A fitted model's guesses for real and hypothetical materials (not first-principles results).

formula & theory & remark & electron barrier from the first layer into the second [eV] \\
\hline
Ca0.5Sr0.5SnO3/LaLu0.25Sc0.75O3 grown on NdGaO3(001) & an ML model of a dielectric-dependent hybrid + SOC & this method failed a lab check & 2.26 \\
PbTiO3/KNbO3 grown on La0.5Y0.5ScO3(001) & an ML model of a dielectric-dependent hybrid + SOC & this method failed a lab check & -0.42 \\
PbHfO3/BaGe0.25Zr0.75O3 grown on BaSnO3(001) & an ML model of a dielectric-dependent hybrid + SOC & this method failed a lab check & 1.00 \\
SrHfO3/NaSbO3 on LSAT(001) & an ML model of a dielectric-dependent hybrid + SOC & this method failed a lab check & -3.36 \\
Sr0.5Ba0.5TiO3/Na0.5K0.5NbO3 grown on KTaO3(001) & an ML model of a dielectric-dependent hybrid + SOC & this method failed a lab check & -0.44 \\
β-Ga2O3/β-Al1.25Ga0.75O3 on β-Al1.25Ga0.75O3(−201) & an ML model of a dielectric-dependent hybrid + SOC & this method failed a lab check & 1.13 \\
Na0.5K0.5TaO3/NaNbO3 grown on KTa0.25Nb0.75O3(001) & an ML model of a dielectric-dependent hybrid + SOC & this method failed a lab check & -0.50 \\
SrTi0.5Zr0.5O3/BiInO3 grown on SrTiO3(001) & an ML model of a dielectric-dependent hybrid + SOC & this method failed a lab check & -0.02 \\
Sr0.5Ca0.5Zr0.5Ti0.5O3/SrZrO3 grown on CaHfO3(001) & an ML model of a dielectric-dependent hybrid + SOC & this method failed a lab check & 0.99 \\
β-Al1.5In0.5O3/β-Al0.5In0.25Ga1.25O3 on β-Ga2O3(010) & an ML model of a dielectric-dependent hybrid + SOC & this method failed a lab check & -0.58 \\
LaSc0.25Al0.75O3/Sr0.5Ba0.5GeO3 grown on LaAl0.75Sc0.25O3(001) & an ML model of a dielectric-dependent hybrid + SOC & this method failed a lab check & -3.87 \\
SrTi0.5Sn0.5O3/LaScO3 grown on La0.5Bi0.5Al0.25In0.75O3(001) & an ML model of a dielectric-dependent hybrid + SOC & this method failed a lab check & 1.32 \\